Estimated by a model fitted to DFT

[ML-estimated r2SCAN] ZnO, Ti interstitial in the +1 charge state, wurtzite: migration barrier = 0.98 eV
[ML-estimated HSE06] alpha-quartz SiO2 in P3221, complex of a P_O substitution and a K_i interstitial (remark: shallow levels aren't counted): thermodynamic charge transition level (+1/0) from the valence band = 2.96 eV
[ML-estimated HSE06] 4H-SiC, single Mn atom replacing C immediately neighbouring a single Fe interstitial: binding energy, neutral complex from neutral partners = 1.4 eV
[estimated HSE06] cubic In2O3, Ag substituting for In immediately neighbouring a single Li interstitial (remark: shallow levels aren't counted): 0/-1 level, VBM-referenced = 0.96 eV
[estimated HSE06] monoclinic HfO2, In_Hf substitution next to a hafnium vacancy (remark: shallow levels aren't counted): transition level below conduction band (+1/0) = 5.03 eV
[ML-predicted HSE06] Hf0.5Zr0.5O2 in hafnia's polar orthorhombic form, with Hf and Zr in alternate (001) planes, 1NN complex of the V_Zr defect with a single W atom replacing Hf: binding energy for W_Hf(+2) + v_Zr(-4) → W_Hf–v_Zr(-2) = 1.95 eV
[ML-HSE06] m-ZrO2, Ga_O-In_Zr pair (remark: shallow levels aren't counted): transition level above valence band (+4/+2) = 2.25 eV
[ML-predicted HSE06] diamond, Ag_C-N_C complex: binding energy (positive if they attract) (Ag_C(-2) + N_C(+1) → Ag_C–N_C(-1)) = 5.1 eV